Surrogate-model predictions

compound, symmetry, system, functional, binding energy (positive if they attract) (Al_Zr(0) + Hf_Zr(0) → Al_Zr–Hf_Zr(0)) [eV]
hafnium zirconium oxide HfZrO4, No. 7, "Hf–Al defect pair (Hf_Zr–Al_Zr), ordered arrangement of the alloy atoms", ML-DFT-HSE06, 0.09